Surrogate-model predictions

## monoclinic hafnium dioxide (#14), defect pair of a F substitutional on O and K at an interstitial site
ML-predicted HSE06 hybrid DFT results
remark: shallow levels aren't counted
transition level below conduction band (0/-2): 0.08 eV

## 3C-SiC (F-43m), Ge on Si's site next to interstitial Mn
estimated HSE06 hybrid DFT results
remark: shallow levels aren't counted
transition level above valence band (+3/+2): 0.12 eV

## wurtzite gallium(III) nitride (#186), defect pair of a Cl substitutional on N and a Hf substitutional on Ga
ML-HSE06 hybrid DFT results
binding energy (positive if they attract) (Fermi level at the valence band's top): -1.14 eV